# Output of a DFT surrogate (not first-principles results)

Compound & Functional & Remark & Electron barrier from the first layer into the second [eV] \\
\hline
BiGaO₃/CaZrO₃ heterojunction on a (001) KTaO₃ substrate & an ML model of a dielectric-dependent hybrid + SOC & this method failed a lab check & 1.86 \\
β-AlGaO₃/β-In₀.₂₅Al₀.₇₅GaO₃ heterojunction on a (001) β-Al₁.₂₅Ga₀.₇₅O₃ substrate & an ML model of a dielectric-dependent hybrid + SOC & this method failed a lab check & -0.60 \\
PbGe₀.₂₅Zr₀.₇₅O₃/Pb₀.₅Ba₀.₅TiO₃ heterojunction on a (001) SrZrO₃ substrate & an ML model of a dielectric-dependent hybrid + SOC & this method failed a lab check & -0.87 \\
β-Ga₁.₇₅In₀.₂₅O₃/β-Ga₀.₇₅Al₁.₂₅O₃ heterojunction on a (−201) β-Al₀.₂₅Sc₀.₂₅Ga₁.₅O₃ substrate & an ML model of a dielectric-dependent hybrid + SOC & this method failed a lab check & 1.14 \\
LaGaO₃/PbSn₀.₇₅Hf₀.₂₅O₃ heterojunction on a (001) LaScO₃ substrate & an ML model of a dielectric-dependent hybrid + SOC & this method failed a lab check & -1.26 \\
Na₀.₅K₀.₅TaO₃/YInO₃ heterojunction on a (001) LaInO₃ substrate & an ML model of a dielectric-dependent hybrid + SOC & this method failed a lab check & 1.00 \\
β-Al₁.₅In₀.₅O₃/β-Al₀.₂₅In₀.₅Ga₁.₂₅O₃ heterojunction on a (001) β-Al₂O₃ substrate & an ML model of a dielectric-dependent hybrid + SOC & this method failed a lab check & -0.99 \\
β-In₀.₅Al₀.₅GaO₃/β-Al₁.₅In₀.₂₅Ga₀.₂₅O₃ heterojunction on a (010) β-Al₀.₅In₀.₅GaO₃ substrate & an ML model of a dielectric-dependent hybrid + SOC & this method failed a lab check & 0.95 \\
BaZrO3/K0.5Na0.5TaO3 on KNbO3(001) & an ML model of a dielectric-dependent hybrid + SOC & this method failed a lab check & -1.23 \\
YLu₀.₇₅Al₀.₂₅O₃/KNbO₃ heterojunction on a (001) SrTiO₃ substrate & an ML model of a dielectric-dependent hybrid + SOC & this method failed a lab check & -3.81 \\
β-Ga₁.₇₅In₀.₂₅O₃/β-AlGaO₃ heterojunction on a (−201) β-Al₀.₂₅Ga₁.₇₅O₃ substrate & an ML model of a dielectric-dependent hybrid + SOC & this method failed a lab check & 0.92 \\
KNbO₃/Pb₀.₅Ba₀.₅TiO₃ heterojunction on a (001) LaScO₃ substrate & an ML model of a dielectric-dependent hybrid + SOC & this method failed a lab check & 0.31 \\
PbTiO₃/LaScO₃ heterojunction on a (001) NdScO₃ substrate & an ML model of a dielectric-dependent hybrid + SOC & this method failed a lab check & 2.78 \\
PbGe₀.₇₅Ti₀.₂₅O₃/Pb₀.₅Ba₀.₅TiO₃ heterojunction on a (001) La₀.₅Bi₀.₅AlO₃ substrate & an ML model of a dielectric-dependent hybrid + SOC & this method failed a lab check & -0.23 \\
β-Al0.25Ga1.75O3/β-Al0.5In0.5GaO3 on β-Al1.25In0.25Ga0.5O3(001) & an ML model of a dielectric-dependent hybrid + SOC & this method failed a lab check & -0.28 \\
CaZrO₃/PbSnO₃ heterojunction on a (001) SrZrO₃ substrate & an ML model of a dielectric-dependent hybrid + SOC & this method failed a lab check & -2.09 \\